At the ML-r2SCAN+rVV10 level, R-3m RbSmS2(10-11) on Cmcm KCuO2(010) (remark: this method failed a lab check) shows a work of separation per unit area of 0.3 J m⁻². According to ML-r²SCAN, Ta3Zn12Ga18Rh2 (space group P4/nbm) has a plasma frequency ω$_p$ of 3.5 eV. At the ML-r2SCAN with HSE06's shift level, melt-quenched amorphous Al$_{29}$Se$_{71}$ (remark: a learned potential made the glass; this method failed a lab check) shows an estimated E$_{Tauc}$ of 2.0 eV. At the ML-PBEsol level, a (001)-oriented orthorhombic B1 Ca6 Pb3 Zn2 surface (space group Imm2, orthorhombic) shows a WF of 2.8 eV. At the ML-HSE06 level, orthorhombic La1 Li1 O4 Si1 (space group Pbcn, orthorhombic) shows an estimated band-gap energy of 6.4 eV. According to ML-r²SCAN, Ba2NH (space group R-3m) has a bulk modulus K of 37 GPa. At the ML-HSE06+SOC level, the Al$_{0.125}$Ga$_{0.875}$As$_{0.4375}$P$_{0.5625}$–Ga$_{0.4375}$In$_{0.5625}$P heterointerface (substrate: GaP(001)) (remark: this method failed a lab check) shows a band offset CBM(In$_{0.5625}$Ga$_{0.4375}$P) − CBM(Al$_{0.125}$Ga$_{0.875}$As$_{0.4375}$P$_{0.5625}$) of -0.1 eV. At the ML model of the study of a defect (r2SCAN, against HSE06's band edges, with one trapped carrier's self-interaction removed) level, Mg at the Al position (MgAl) in orthorhombic Al2 O5 Ti1 (space group Pnma, orthorhombic) (remark: further charges may be stable) shows a ΔE$_f$ of the defect at midgap under optimal growth conditions for its formation of 0.8 eV. According to ML-PBEsol, ScRhCu2 (space group P4) has a bulk modulus K of 154 GPa. According to ML-r2SCAN with HSE06 band edges, Zn at the Mg position (ZnMg) in orthorhombic Mg3 Mo1 N4 (space group Pmn2$_1$, orthorhombic) (remark: further charges may be stable) has a (0/-1) acceptor level above the valence band of 4.2 eV. At the ML-HSE06 with spin-orbit coupling where it matters, over all directions level, Ca4P2Te (space group Fd-3m) shows an electron effective mass m* of 0.6 m_e. At the ML-r2SCAN+rVV10 level, melt-quenched amorphous 66.7SiO$_2$-22Ta$_2$O$_5$-11.3Al$_2$O$_3$ (mol%) (remark: a learned potential made the glass) shows a density ρ of 4.2 g/cc. At the ML-r2SCAN+rVV10 with HSE06 band edges level, TiAl(101) on GaN(11−20) (wurtzite structure) shows an n-type Schottky barrier height of 0.9 eV. According to ML-r²SCAN, monoclinic As3 Ca1 Si3 (space group P2$_1$, monoclinic) has an estimated band-gap energy of 0.9 eV. At the ML-r²SCAN level, monoclinic Ag2 O6 Pu2 Sr1 (space group C2/m, monoclinic) shows an estimated band-gap energy of 1.0 eV. At the ML-r²SCAN level, monoclinic Al1 S4 Sr1 Y1 (space group P2$_1$/m, monoclinic) shows a r2SCAN high-frequency relative permittivity of 5.0.